Task: estimate the ML-r2SCAN meta-GGA result for a (101)-oriented surface of Ge2O7SrTi in C2, no. 5.
Answer: surface formation energy 1.10 J/m^2

Task: estimate the ML model of a learned potential result for a-Ge32Sb12Te33Se23.
Answer: density (d) 5.21 g/cm3